Surrogate-model predictions

Within estimated r²SCAN+rVV10, Pm-3m MgPd(111) on P42/mnm CoGa3(111) is found to have an interface separation energy of 3.03 J/m².
TiAl(001)/CuAl$_{2}$(211) was studied in estimated r²SCAN+rVV10, where its interface separation energy equals 4.21 J/m².
Be(0001) on TiO2-ended SrTiO3(001) (cubic perovskite structure) was studied in estimated r²SCAN+rVV10 (remark: this method failed a lab check: a work of adhesion's change between two substrates), where its work of interfacial separation per unit area equals 1.24 J/m².
Ta$_{4}$AlC$_{3}$(0001)/SrTl(111) was studied in estimated r²SCAN+rVV10, where its interface separation energy equals 2.29 J/m².
BaAg$_{2}$(011)/CoGa(110) was studied in estimated r²SCAN+rVV10, where its interface separation energy equals 1.64 J/m².
In(110)/hexagonal Co(0001) was studied in estimated r²SCAN+rVV10, where its interface separation energy equals 2.29 J/m².
YB$_{2}$(11$\bar{2}$0)/SrPd$_{2}$(110) was studied in estimated r²SCAN+rVV10, where its interface separation energy equals 2.72 J/m².
Within estimated r²SCAN+rVV10, HoMg(100)/hexagonal Co(0001) is found to have an interface separation energy of 3.26 J/m².